Approximate values: calculated results with some random noise added.

As for the Sb-on-As or Sb-on-P substitutional defect at the interface of In₀.₅Ga₀.₅P on (001) GaAs (0.78×10¹⁴/cm²), the change in band lineup (In₀.₅Ga₀.₅P minus GaAs) with approximate r2SCAN comes out at 0.0 eV.
The short answer is that the approximate r²SCAN+rVV10 with HSE06 band edges E_c(ThOS) - E_c(PrOI) for P4/nmm ThOS(001) on P4/nmm PrOI(001) (remark: 4f levels left out) is -2.0 eV.
The metastable (+1/0) charge transition level below the CBM for a Ge–Si defect pair (Ge_Al–Si_Al) in corundum (aluminium oxide), according to approximate HSE06, is about 3.25 eV.
Within approximate PBE0, the E_b (Mg_Sc (q = -1) + Si_Sc (q = -1) ⇌ (Mg_Sc-Si_Sc) (q = -2), positive = bound) for a Mg–Si defect pair (Mg_Sc–Si_Sc) in cubic scandium(III) oxide comes to 0.3 eV.
The approximate r2SCAN value of the formation energy of a vacancy for Cr migration by the vacancy mechanism in Nb (Im-3m, bcc, on Nb's site, paired with a vacancy of Nb) is 3.0 eV.
Note that the approximate HSE06 + SOC n-SBH change for the boron dopant replacing silicon at site 3 of plane 1, next to 2 Ti, 1 Ge and 2 Si atoms, at the interface between Si₀.₅Ge₀.₅ and amorphous Ti₀.₅₀(Si,Ge)0.50 (sample 16) is about -0.1 eV.
We report the approximate HSE06 (+2/0) charge transition level below the CBM for an As–As defect pair (As_Ga–As_Ga) in cubic gallium monoarsenide (remark: the host may rearrange around As_Ga–As_Ga(0)) as about 0.89 eV.
Question: For a vacancy–H defect pair (V_Ti–Hᵢ) in rutile titanium(IV) oxide (P4₂/mnm) (remark: sensitive to the host's soft mode; the host may rearrange around v_Ti–H_i(0); the host may rearrange around v_Ti(0)), what is the E_b (neutral defects, positive = bound) in approximate HSE06? Answer: 2.17 eV.
Modelling migration of the Ga_Cu–V_Cu pair in fcc copper (Fm3̄m) with approximate r2SCAN, one finds that the highest transition-state energy among solute hops is about 0.88 eV.
Question: For C incorporated on the N sublattice at the In₀.₂₅Ga₀.₇₅N-on-GaN(0001) interface (2.85×10¹⁴/cm²), what is the energy at the N site in bulk GaN relative to the main interface site in approximate HSE06? Answer: 0.15 eV.
[approximate r2SCAN] The diffusivity activation energy E_A for migration of the Nb_Ag–V_Ag pair in fcc metallic silver (Fm3̄m) is 1.43 eV.
